Estimates, from a fitted model

# ML-estimated enthalpy of formation from the elements [eV per atom]
NdCo₀.₉₄Ni₀.₀₆O₂.₉₈₅ -2.58
LuOF (R-3m) -4.18
ErFe2Pt2Sb -0.64
BeAs -0.25
Ce₅C₃ -0.44
Mg3EuCuS3O14 -2.27
MgGe -0.21
Mn₅₁P₁₄ -0.37
TiBeSe₃ -1.11
BiAsH₈ 0.19
PdSb₃ -0.28
Fe₂Mg 0.02
AgSe2 -0.08
Al₁.₇₂NbCu₀.₂₈ -0.42
NiSnO₃ -1.67
YbGe (P4/mmm) -0.80
KSn₃H₂N₅ -0.10
Cs₃Au₂F₉ -2.04
BSeI₅ -0.08
Br₅Ga₂₂ (Fdd2) -0.32
Ta5Si2 -0.45
CsEu2H5 -0.58
Er₃FeO -1.27
CoTc3O11 -1.44